Machine-learning estimates, not calculations

## monoclinic ZrO2 [P2_1/c, No. 14], chromium–silicon complex (Cr_i–Si_O)
ML-HSE06 hybrid DFT results
association energy for Si_O[+3] + Cr_i[+1] → (Si_O-Cr_i)[+4] (isolated defects minus complex): 0.54 eV

## cubic In2O3, oxygen–silver complex (O_i–Ag_In)
ML-HSE06 hybrid DFT results
remark: shallow levels aren't counted
donor level (+1/0) above Ev: 0.65 eV

## GaP, hafnium–carbon complex (HfGa–CGa)
ML-estimated HSE06 hybrid DFT results
association energy for C_Ga[-1] + Hf_Ga[+1] → (C_Ga-Hf_Ga)[0] (isolated defects minus complex): 0.89 eV

## β-Ga2O3 [C2/m], Mo on Ga's site next to a vacancy of O
ML-predicted HSE06 hybrid DFT results
association energy for Mo_Ga[+3] + V_O[+2] → (Mo_Ga-V_O)[+5] (isolated defects minus complex): -1.85 eV

## polar orthorhombic HfO2 [Pca2_1, No. 29], potassium–barium complex (K_i–Ba_Hf)
ML-estimated HSE06 hybrid DFT results
association energy for Ba_Hf[0] + K_i[+1] → (Ba_Hf-K_i)[+1] (isolated defects minus complex): 0.49 eV

## alpha-quartz GeO2 [P3_121, No. 152], zirconium–tantalum complex (ZrGe–TaGe)
ML-estimated HSE06 hybrid DFT results
association energy for Ta_Ge[+1] + Zr_Ge[0] → (Ta_Ge-Zr_Ge)[+1] (isolated defects minus complex): 0.15 eV

## anatase (TiO2), calcium–aluminum complex (CaTi–AlTi)
surrogate HSE06 hybrid DFT results
association energy for neutral defects (isolated defects minus complex): 0.77 eV

## Si2N2O [Cmc2_1, No. 36], tantalum–carbon complex (TaSi–CO)
estimated HSE06 hybrid DFT results
association energy for C_O[-2] + Ta_Si[+1] → (C_O-Ta_Si)[-1] (isolated defects minus complex): 2.93 eV

## diamond-cubic Ge [Fd-3m], interstitial Li next to interstitial Li
estimated HSE06 hybrid DFT results
association energy for Li_i[+1] + Li_i[+1] + 2 e⁻ → (Li_i-Li_i)[0] (isolated defects minus complex): 0 eV

## CdTe [F-43m], Sn migration by the interstitial mechanism, zinc-blende, charge 0
estimated HSE06 hybrid DFT results
migration barrier: 0.63 eV

## InGaZnO4 [P2/m, No. 10], manganese–vacancy complex (Mn_i–V_Ga), ordered arrangement of the alloy atoms
ML-HSE06 hybrid DFT results
remark: shallow levels aren't counted
triple donor level (+3/+2) above Ev: 0.34 eV

## Si, sodium–copper complex (Na_i–Cu_i)
estimated HSE06 hybrid DFT results
remark: shallow levels aren't counted
double donor level (+2/+1) above Ev: 0.63 eV

## α-Al2O3 [R-3c, No. 167], fluorine–titanium complex (F_i–Ti_Al)
ML-HSE06 hybrid DFT results
remark: shallow levels aren't counted
double acceptor level (-1/-2) above Ev: 6.65 eV

## GaN, nickel–vacancy complex (Ni_i–V_Ga)
surrogate HSE06 hybrid DFT results
remark: shallow levels aren't counted
acceptor level (0/-1) above Ev: 1.26 eV

## 4H-SiC, beryllium–gold complex (BeSi–AuSi)
estimated HSE06 hybrid DFT results
remark: shallow levels aren't counted
double acceptor level (-1/-2) above Ev: 1.27 eV

## cubic Sc2O3, iron–cadmium complex (FeSc–CdSc)
ML-predicted HSE06 hybrid DFT results
association energy for Cd_Sc[0] + Fe_Sc[0] → (Cd_Sc-Fe_Sc)[0] (isolated defects minus complex): 0.5 eV